Approximate values: calculated results with some random noise added.

Here the segregation energy from the bulk for silicon contacted by amorphous Co$_{0.50}$Si$_{0.50}$ (sample 3) with Ga in place of Si at site 1 of plane 3 (4 neighboring Si atoms) is given by approximate r²SCAN (Ansatz, unrelaxed, k points: 4) as -0.3 eV.
Using approximate HSE06 + spin-orbit coupling, we find that the segregation energy from the bulk for the Sn-for-Si substitution in layer 1 of a-Ti$_{0.50}$Si$_{0.50}$/Si interface sample 7 (site 1, NN: 3 Ti + 3 Si) is about -0.3 eV.
The entry for As for Si in plane 4 (site 1, with 4 Si as neighbours) at a contact of amorphous Co0.50Si0.50 on Si, sample 1 records the approximate HSE06 (VASP, unrelaxed, k points: 2) segregation energy from the bulk as about -0.58 eV.
With the approximate HSE06 + spin-orbit coupling functional, the segregation energy from the bulk for sample 4 of the contact of amorphous Ti$_{0.50}$(Si,Ge)0.50 on Si$_{0.5}$Ge$_{0.5}$ with Ge replaced by B at plane 5, site 3 (1 Ge and 3 Si neighbours) works out to -0.49 eV.
The approximate r²SCAN (VASP, unrelaxed, k points: 4) prediction for the segregation energy from the bulk of P substituting for Si in atomic plane 4 of the interface between amorphous Ni$_{0.50}$(Si,Ge)0.50 and Si$_{0.5}$Ge$_{0.5}$ (site 1, 4 Si nearest neighbours, sample 3) is -0.38 eV.
Entry for S for Si in plane 2 (site 1, with 4 Si as neighbours) at a contact of amorphous Ti0.50Si0.50 on Si, wide sample 3: approximate r²SCAN (VASP, relaxed) segregation energy from the bulk = about -1.48 eV.
Q: What is the approximate HSE06 + spin-orbit coupling segregation energy from the bulk for substitutional B on Si site 5 (3 Ti and 2 Si neighbours) in plane 1 of the a-Ti$_{0.50}$Si$_{0.50}$/Si contact (wide sample 4)? A: about 0.17 eV.
Result for substitutional In on Si site 1 of plane 1, with 4 Si nearest neighbors, in wide sample 7 of an amorphous Ti$_{0.50}$Si$_{0.50}$ contact to Si, approximate r²SCAN (VASP, unrelaxed, spin orbit: False) level, segregation energy from the bulk: about -0.95 eV.
We consider P for Si in the film (site 1, with 2 Ge and 2 Si as neighbours) at a contact of amorphous Ti0.50(Si,Ge)0.50 on Si0.5Ge0.5, sample 11, for which the approximate r²SCAN (Ansatz, on VASP's structure) segregation energy from the bulk is about -0.9 eV.
Approximate r²SCAN (VASP, relaxed, spin orbit: False) segregation energy from the bulk for an amorphous Ni$_{0.50}$(Si,Ge)0.50 contact on Si$_{0.5}$Ge$_{0.5}$ (sample 3) with Sn in place of the plane-3 Si atom at site 3 (adjacent to 1 Ni, 1 Ge and 3 Si): -0.30 eV.
Question: For silicon contacted by amorphous Pt$_{0.50}$Si$_{0.50}$ (sample 2) with Sb in place of Si at site 4 of plane 2 (4 neighboring Si atoms), what is the segregation energy from the bulk in approximate HSE06 + spin-orbit coupling? Answer: -1.28 eV.
The approximate HSE06 + spin-orbit coupling segregation energy from the bulk for Ga in a void of the film (site 2, with 1 Ti and 5 Ge as neighbours) at a contact of amorphous Ti0.50Ge0.50 on Ge, sample 1 is 0.5 eV.
The segregation energy from the bulk for B_Si at the a-Ti$_{0.50}$(Si,Ge)0.50/Si$_{0.5}$Ge$_{0.5}$ contact (sample 1, plane 3, site 1, neighbours: 2 Ge, 2 Si), according to approximate r²SCAN (VASP, relaxed), is -0.05 eV.
Property: segregation energy from the bulk; system: wide sample 6 of the B-doped a-Ti$_{0.50}$(Si,Ge)0.50/Si$_{0.5}$Ge$_{0.5}$ contact stack (dopant on Ge site 24 of the film, coordination shell of 7 Ti); approximate HSE06 + spin-orbit coupling value: 0.35 eV.
Q: What is the approximate HSE06 + spin-orbit coupling segregation energy from the bulk for silicon contacted by amorphous Ni$_{0.50}$Si$_{0.50}$ (sample 4) with S in place of Si at site 2 of plane 2 (4 neighboring Si atoms)? A: about -1.81 eV.
For the segregation energy from the bulk for silicon contacted by amorphous Ti$_{0.33}$Si$_{0.67}$ (sample 2) with In in place of Si at site 4 of plane 3 (4 neighboring Si atoms), the approximate r²SCAN (VASP, relaxed, k points: 4, spin orbit: False) value is -1.0 eV.
